A fitted model's guesses for materials that may not exist (not calculations).

OsIrB2 (P-6m2) was studied in ML-r2SCAN meta-GGA, where its incompressibility equals 341 GPa.

Within an ML model of a dielectric-dependent hybrid with spin–orbit coupling, β-Al0.75In0.5Ga0.75O3/β-Al1.5In0.25Ga0.25O3 on β-Al0.25Ga1.75O3(010) (remark: this method failed a lab check) is found to have a valence band offset ΔE_v (positive if lower in the second layer) of 0.3 eV.

AlSbO4 (Cmmm) was studied in ML-r2SCAN meta-GGA, where its static dielectric constant equals 10.

The point defect V_Sb in Sr4TaSbO9 (Pmm2) (at the allowed chemical potentials that minimize its formation energy) was studied in ML-r²SCAN with HSE06 band edges (remark: further charges may be stable), where its formation energy for E_F in the middle of the band gap equals 3.7 eV.